A machine-learned model estimated all of the following values to approximate the stated functional; they are not calculations or measurements. Some random noise has been added.

The predicted binding energy of the complex (neutral pair from neutral constituents, isolated defects minus complex) for the Li-Li pair (Li(Zr)–Li(i)) in monoclinic zirconium(IV) oxide (P2_1/c), using ML-predicted DFT-HSE06, is 4.99 eV.
For Zn on Si's site next to interstitial Al in α-quartz SiO2 (P3221), the pairing energy (neutral pair from neutral constituents, positive means attraction) expected from ML-predicted DFT-HSE06 is 9.93 eV.
According to ML-predicted DFT-HSE06, the binding energy (positive if they attract) (between neutral defects) for the Li–Ba complex (Li_In–Ba_In) in InP (indium monophosphide) equals 0.88 eV.
For the binding energy for neutral defects (positive = bound) for a vacancy of O next to B on Y's site in cubic Y2O3 (Ia-3), the ML-predicted DFT-HSE06 value is 1.5 eV.
